Surrogate-model predictions

ML-HSE run on alpha-SnO, silver–strontium complex (Ag(Sn)–Sr(Sn)) finished: binding energy (positive if they attract) (Ag_Sn(-1) + Sr_Sn(0) → Ag_Sn–Sr_Sn(-1)) = 0.05 eV
surrogate HSE run on β-Si3N4, nitrogen divacancy (V(N)–V(N)) finished: binding energy (positive if they attract) (v_N(-2) + v_N(-1) → v_N–v_N(-3)) = 0.6 eV
surrogate HSE run on polar orthorhombic HfO2 (No. 29), magnesium–phosphorus complex (Mg(Hf)–P(O)) finished: binding energy (positive if they attract) (Fermi level at mid-gap) = 0.19 eV
estimated HSE run on zinc-blende ZnS (No. 216), titanium–beryllium complex (Ti(Zn)–Be(i)) (remark: shallow levels aren't counted) finished: transition level above valence band (+3/+2) = 0.81 eV